Estimated by a model fitted to DFT

When the complex formed by vanadium replacing Si and a native Si interstitial in 4H-SiC is calculated with estimated hybrid DFT (HSE06) (remark: shallow levels aren't counted), the transition level ε(2+/1+) measured from the VBM is 0.86 eV.
When the complex formed by Se replacing O and interstitial Mn in hexagonal La2O3 is calculated with ML-predicted hybrid DFT (HSE06) (remark: shallow levels aren't counted), the transition level ε(5+/4+) measured from the VBM is 1.29 eV.
We ran estimated hybrid DFT (HSE06) on Sr on Ga's site next to interstitial Fe in zinc-blende GaAs in F-43m (remark: shallow levels aren't counted) and found that its transition level ε(0/1-) measured from the VBM is 1.08 eV.
We ran surrogate hybrid DFT (HSE06) on the complex formed by P replacing N and Sn replacing B in BN in F-43m (remark: shallow levels aren't counted) and found that its transition level ε(3+/1+) measured from the VBM is 0.25 eV.